Values estimated by a neural network for possibly hypothetical materials

Within ML-HSE06 hybrid DFT, tetragonal Ba5Cu2O8 in I4/mmm is found to have a reflectivity below the band gap of 0.12.
Within ML-HSE06 hybrid DFT, CaRh2Bi2 in P63/mmc is found to have a reflectivity below the band gap of 0.35.
orthorhombic NaCuGaF6 in Pnma was studied in ML-HSE06 hybrid DFT, where its reflectivity below the band gap equals 0.034.
Within ML-HSE06 hybrid DFT, triclinic CaCuInTe3 in P1 is found to have a reflectivity below the band gap of 0.23.